Machine-learning estimates, not calculations

1. monoclinic ZrO2 in P21/c, P on Zr's site next to interstitial O: ML-estimated HSE06 hybrid DFT (remark: shallow levels aren't counted) transition level below conduction band (-1/-3) 0.71 eV
2. ordered Hf0.5Zr0.5O2 in Pc, F–Ca defect pair (F_i–Ca_Zr), an ordered alloy: surrogate HSE06 hybrid DFT (remark: shallow levels aren't counted) transition level above valence band (0/-1) 1.03 eV
3. h-BN in P63/mmc, Sn on B's site next to interstitial F: estimated HSE06 hybrid DFT (remark: shallow levels aren't counted) transition level above valence band (0/-1) 4.82 eV
4. baddeleyite-type hafnium oxide, N–N defect pair (N_i–N_O): estimated HSE06 hybrid DFT binding energy (positive if they attract) (N_O(-1) + N_i(-1) → N_O–N_i(-2)) -0.09 eV
5. tetragonal SrTiO3 in I4/mcm, In on Sr's site next to Si on Sr's site: ML-HSE06 hybrid DFT (remark: shallow levels aren't counted) transition level above valence band (+3/+1) 3.02 eV
6. α-germanium, N–Cu defect pair (NGe–CuGe): surrogate HSE06 hybrid DFT binding energy (positive if they attract) (Cu_Ge(-1) + N_Ge(-1) → Cu_Ge–N_Ge(-2)) 1.3 eV
7. wurtzite beryllium oxide in P63mc, migration of the F_O–Vac_O pair, q = +1: ML-estimated r2SCAN meta-GGA migration barrier 4.7 eV
8. wurtzite aluminum nitride, pair made of vanadium in an interstitial position and O in an interstitial position: estimated HSE06 hybrid DFT binding energy (positive if they attract) (Fermi level at mid-gap) 2.45 eV
9. hexagonal lanthanum oxide in P-3m1, O–C defect pair (O_i–C_La): estimated HSE06 hybrid DFT (remark: shallow levels aren't counted) transition level above valence band (+4/+3) 0.45 eV
10. wurtzite gallium nitride, Nb–Ag defect pair (NbGa–AgGa): estimated HSE06 hybrid DFT binding energy (positive if they attract) (Ag_Ga(-2) + Nb_Ga(+1) → Ag_Ga–Nb_Ga(-1)) 1.24 eV
11. diamond cubic silicon in Fd-3m, pair made of vanadium in an interstitial position and Al on a lattice site: surrogate HSE06 hybrid DFT (remark: shallow levels aren't counted) transition level below conduction band (+1/0) 0.26 eV
12. zinc-blende InP in F-43m, As on In's site next to C on P's site: ML-estimated HSE06 hybrid DFT (remark: shallow levels aren't counted) transition level above valence band (+1/0) 0.98 eV
13. hafnium silicate in I41/amd, In–As defect pair (InHf–AsSi): surrogate HSE06 hybrid DFT binding energy (positive if they attract) (Fermi level at the conduction band's bottom) -0.8 eV
14. bixbyite scandium oxide in Ia-3, interstitial vanadium diffusion, q = +3: surrogate r2SCAN meta-GGA migration barrier 1.9 eV
15. zinc-blende GaP in F-43m, Cd on Ga's site next to Re on Ga's site: ML-predicted HSE06 hybrid DFT binding energy (positive if they attract) (Cd_Ga(-1) + Re_Ga(+1) → Cd_Ga–Re_Ga(0)) 0.47 eV
16. bulk 2H-molybdenum disulfide in P63/mmc, interstitial Ru (Ru_i) diffusion, q = 0: ML-estimated r2SCAN meta-GGA migration barrier 1.36 eV
17. 3C-silicon carbide in F-43m, migration of the I_Si–Vac_Si pair, q = +1: ML-r2SCAN meta-GGA migration barrier 5.76 eV
18. CuAu-I ordered In0.5Ga0.5As in P-4m2, Fe–F defect pair (Fe_i–F_As), an ordered alloy: ML-predicted HSE06 hybrid DFT binding energy (positive if they attract) (F_As(0) + Fe_i(0) → F_As–Fe_i(0)) 0.71 eV
19. wurtzite zinc oxide, pair made of vanadium in an interstitial position and Y on the Zn site: surrogate HSE06 hybrid DFT binding energy (positive if they attract) (Y_Zn(+1) + vanadium_i(+2) → Y_Zn–vanadium_i(+3)) -0.95 eV
20. rutile titanium dioxide, Hf–Ba defect pair (HfTi–BaTi): ML-HSE06 hybrid DFT binding energy (positive if they attract) (Ba_Ti(+1) + Hf_Ti(0) → Ba_Ti–Hf_Ti(+1)) -0.04 eV
21. alpha-alumina, Si–K defect pair (SiAl–KAl): ML-estimated HSE06 hybrid DFT binding energy (positive if they attract) (K_Al(-2) + Si_Al(-1) → K_Al–Si_Al(-3)) 0.07 eV
22. SnO in P4/nmm, In migration by the interstitial mechanism, tetragonal, charge +1: estimated r2SCAN meta-GGA migration barrier 0.77 eV
23. B1 magnesium oxide, Ge–Ge defect pair (GeMg–GeMg): ML-estimated HSE06 hybrid DFT binding energy (positive if they attract) (between neutral defects) 0.56 eV
24. β-gallium oxide, Ti–Mo defect pair (TiGa–MoGa): ML-estimated HSE06 hybrid DFT binding energy (positive if they attract) (Mo_Ga(+2) + Ti_Ga(+1) → Mo_Ga–Ti_Ga(+3)) -0.69 eV
25. WC-type tantalum nitride in P-6m2, migration of the Ni_N–Vac_N pair: ML-estimated r2SCAN meta-GGA migration barrier 4.77 eV
26. rutile GeO2 in P42/mnm, In on Ge's site next to P on O's site: ML-estimated HSE06 hybrid DFT (remark: shallow levels aren't counted) transition level below conduction band (+4/+2) 2.38 eV
27. beta-silicon nitride in P63/m, S–La defect pair (SN–LaSi): ML-HSE06 hybrid DFT binding energy (positive if they attract) (La_Si(-1) + S_N(+1) → La_Si–S_N(0)) 1.09 eV
28. rutile tin dioxide in P42/mnm, interstitial Cr (Cr_i) diffusion, q = +6: ML-predicted r2SCAN meta-GGA migration barrier 1.08 eV
29. α-quartz silica in P3221, migration of the S_O–Vac_O pair, q = -2: ML-r2SCAN meta-GGA migration barrier 4.93 eV
30. bixbyite indium oxide in Ia-3, migration of the Ni_In–Vac_In pair, q = -4: surrogate r2SCAN meta-GGA migration barrier 1.9 eV
31. bulk 2H-tungsten disulfide in P63/mmc, interstitial Sb (Sb_i) diffusion, q = +1: estimated r2SCAN meta-GGA migration barrier 1.08 eV
32. C in Fd-3m, interstitial Cu next to interstitial Cu: ML-predicted HSE06 hybrid DFT (remark: shallow levels aren't counted) transition level below conduction band (0/-1) 0.22 eV